Surrogate-model predictions

At the ML-r2SCAN+rVV10 level, I41md NbAs(001) on P63/mmc TiSe(10-10) shows a work of separation of 3.26 J m-2.
According to ML-r2SCAN+rVV10, Fd-3m HfMo2(111) on Pm-3m TiIr3(100) has a work of separation of 6.25 J m-2.
According to ML-r2SCAN+rVV10, the Al (110) [Fm-3m]/Ca3BiN (110) [Pm-3m] interface (remark: this method failed a lab check: work of separation) has a work of separation of 1.66 J m-2.
At the ML-r2SCAN+rVV10 level, Ca(111) on C(111) (diamond structure) (remark: this method failed its lab check) shows a work of separation of 1.62 J m-2.
According to ML-r2SCAN+rVV10, the AuZn (110) [Pm-3m]/KZnF3 (110) [Pm-3m] interface (remark: this method failed a lab check: work of separation) has a work of separation of 0.81 J m-2.
According to ML-r2SCAN+rVV10, Cd (0001) in contact with Hf-terminated HfB2 (0001) (remark: this method has passed no lab check, and failed one on pairs that react) has a work of separation of 3.1 J m-2.
According to ML-r2SCAN+rVV10, the WC (11-20) [P-6m2]/SrMg2Bi2 (0001) [P-3m1] interface (remark: this method failed a lab check: work of separation) has a work of separation of 1.98 J m-2.
At the ML-r2SCAN+rVV10 level, the TiRu (100) [Pm-3m]/ThP (100) [Fm-3m] interface shows a work of separation of 3.28 J m-2.
According to ML-r2SCAN+rVV10, the Ni3P (110) [I-4]/WSi2 (101) [I4/mmm] interface has a work of separation of 3.2 J m-2.
According to ML-r2SCAN+rVV10, the Al (110) [Fm-3m]/NbTe4 (100) [P4/mcc] interface has a work of separation of 0.75 J m-2.
At the ML-r2SCAN+rVV10 level, the PdCoO2 (01-15) [R-3m]/Y5Si3 (0001) [P63/mcm] interface shows a work of separation of 3.99 J m-2.
According to ML-r2SCAN+rVV10, P63/mmc Hf(0001) on P63mc BeO(10-10) (remark: this method failed a lab check: work of separation) has a work of separation of 1.46 J m-2.
At the ML-r2SCAN+rVV10 level, the NiSi3P4 (102) [I-42m]/K3OI (110) [Pm-3m] interface shows a work of separation of 0.43 J m-2.
According to ML-r2SCAN+rVV10, the AlB2 (10-12) [P6/mmm]/TiO2 (100) [P42/mnm] interface (remark: this method failed a lab check: work of separation) has a work of separation of 1.27 J m-2.
At the ML-r2SCAN+rVV10 level, the Nb3Au (100) [Pm-3n]/MoS2 (0001) [P63/mmc] interface (remark: this method failed a lab check: work of separation) shows a work of separation of 1.46 J m-2.
At the ML-r2SCAN+rVV10 level, Fm-3m NiSi2(111) on R-3m ScAlCO(01-12) (remark: this method failed a lab check: work of separation) shows a work of separation of 1.18 J m-2.
According to ML-r2SCAN+rVV10, Ir(001) on WSi2(110) (molybdenum disilicide structure) (remark: this method has passed no lab check, and failed one on pairs that react) has a work of separation of 5.44 J m-2.
According to ML-r2SCAN+rVV10, the Cu (111) [Fm-3m]/MgS (100) [Fm-3m] interface (remark: this method failed a lab check: work of separation) has a work of separation of 0.88 J m-2.
According to ML-r2SCAN+rVV10, P6/mmm HfB2(10-11) on R-3m Y2C(0001) has a work of separation of 2.76 J m-2.
At the ML-r2SCAN+rVV10 level, the Hf2Si (101) [I4/mcm]/TiTe2 (0001) [P-3m1] interface shows a work of separation of 1.42 J m-2.
At the ML-r2SCAN+rVV10 level, F-43m BP(110) on I4/mmm OsAl2(001) shows a work of separation of 2.17 J m-2.
According to ML-r2SCAN+rVV10, Ir(001) on LiCl(001) (rock salt structure) (remark: this method failed a lab check: a work of adhesion's change between two substrates) has a work of separation of 0.49 J m-2.
According to ML-r2SCAN+rVV10, the Ti2AlC (0001) [P63/mmc]/Pt2Si (112) [I4/mmm] interface has a work of separation of 4.59 J m-2.
According to ML-r2SCAN+rVV10, the NaLuS2 (10-14) [R-3m]/K2Te (110) [Fm-3m] interface has a work of separation of 0.5 J m-2.
At the ML-r2SCAN+rVV10 level, P42/mnm TaO2(100) on Pmn21 Ag3PS4(010) (remark: this method failed a lab check: work of separation) shows a work of separation of 0.54 J m-2.
According to ML-r2SCAN+rVV10, Mo(110) on Sn-ended Zr2SnC(0001) (211 MAX structure) (remark: this method has passed no lab check, and failed one on pairs that react) has a work of separation of 3.62 J m-2.
According to ML-r2SCAN+rVV10, Au(001) on PtSi(210) (MnP structure) (remark: this method has passed no lab check, and failed one on pairs that react) has a work of separation of 2.34 J m-2.
At the ML-r2SCAN+rVV10 level, the C (100) [Fd-3m]/AlInP2 (001) [P-4m2] [zincblende (100)] interface shows a work of separation of 2.89 J m-2.
According to ML-r2SCAN+rVV10, the YGe3 (010) [Cmcm]/PrCd (110) [Pm-3m] interface has a work of separation of 2.24 J m-2.
At the ML-r2SCAN+rVV10 level, Ca (001) in contact with 4H-structured SiC (10−10) (remark: this method failed its lab check) shows a work of separation of 2.67 J m-2.
At the ML-r2SCAN+rVV10 level, C2/m Nb2Se(001) on Pm-3m SmRh(100) shows a work of separation of 2.46 J m-2.
At the ML-r2SCAN+rVV10 level, the NbN (10-10) [P-6m2]/ZrRu (100) [Pm-3m] interface shows a work of separation of 4.13 J m-2.